Estimated by a model fitted to DFT

β-Ga2O3, one Ga atom in an interstitial position and Sn substituting for Ga side by side; ML-predicted HSE06; binding energy (positive if they attract) (between neutral defects): -0.23 eV
4H-SiC, P occupying one C site directly beside interstitial Co; ML-predicted HSE06; binding energy (positive if they attract) (P_C(+1) + Co_i(+1) → P_C–Co_i(+2)): -0.43 eV
α-quartz SiO2, complex of the F-on-O substitution and Lu on the Si sublattice at nearest-neighbour separation; ML-estimated HSE06; binding energy (positive if they attract) (between neutral defects): 6.27 eV
monoclinic HfO2 in P21/c, Na_Hf substitutional defect adjacent to one K atom in place of a host Hf atom; surrogate HSE06; complex binding energy for total charge -4: 0.82 eV
monoclinic ZrO2, Zr occupying one O site next to Nb occupying one Zr site; ML-estimated HSE06; binding energy of the -3 complex: 0.97 eV
alpha-GaN, nearest-neighbour pair of one Mg atom in place of a host Ga atom and K on the Ga sublattice; ML-estimated HSE06; binding energy associated with K_Ga(+1) + Mg_Ga(-1) → K_Ga–Mg_Ga(0): 0.82 eV
diamond cubic Si in Fd-3m, Sb-on-Si substitution adjacent to the Cr interstitial; ML-estimated HSE06; binding energy of the pair in charge state +1: 0.08 eV
α-Al2O3, Be_Al substitutional defect with F at an interstitial site as its nearest neighbour; ML-predicted HSE06; binding energy evaluated at mid-gap: -0.24 eV
bulk hexagonal BN, Hf on B's site next to N on B's site; surrogate HSE06; binding energy for all-neutral constituents: 1.93 eV
bixbyite In2O3, extra, interstitial F atom beside Be replacing an In atom; ML-predicted HSE06; complex binding energy, Be_In(-1) + F_i(-1) → Be_In–F_i(-2): -0.22 eV
crystalline InGaZnO4, with Ga and Zn ordered in rows, complex of Mn substituting for Zn and the Ga vacancy; ML-predicted HSE06; neutral binding energy: 0.67 eV
wurtzite AlN, C_i interstitial beside Li replacing an Al atom; estimated HSE06; binding energy (Fermi level at the conduction band's bottom): -1.44 eV
HfZrO4 in Pc, single Zr vacancy and one In atom in place of a host Zr atom side by side, an ordered alloy; estimated HSE06; binding energy for all-neutral constituents: 0.83 eV